Surrogate-model predictions for materials that may not exist

When Al7Mn12MgS in P1, #1 is calculated with ML-DFT-r2SCAN, the estimated band gap is 0.00 eV.

We ran ML-r²SCAN+rVV10 with HSE06 band edges on Pnma AlO2H(100) on I4/mmm Ca4As2O(001), fit 2 and found that its valence offset (film less substrate) is -4.56 eV.

We ran ML-r²SCAN+rVV10 on Te and Bi on each other's sites in BiGeTe3 in R-3 (charge: 0) and found that its energy to exchange two nearby atoms is 1.73 eV.

We ran ML-r²SCAN+rVV10 on Nb2CS2/1L-PtTe2 and found that its unrelaxed work of separation is 0.36 J/m².

When KNaBaSrPt6Ge6 in P4mm is calculated with ML-DFT-r2SCAN, the bulk modulus is 54 GPa.

We ran ML-r²SCAN with HSE06 band edges on the interface between ScNiSi and Si(111) (remark: this method failed a lab check) and found that its electron barrier is 0.28 eV.

When YHo2H9O9 in C2 is calculated with ML-DFT-r2SCAN (remark: 4f levels left out), the estimated band gap is 4.90 eV.

When a (0 0 1) slab of C18H13F3INO2 in P-1, #2 is calculated with ML-r²SCAN+rVV10, the surface energy is 0.10 J/m2.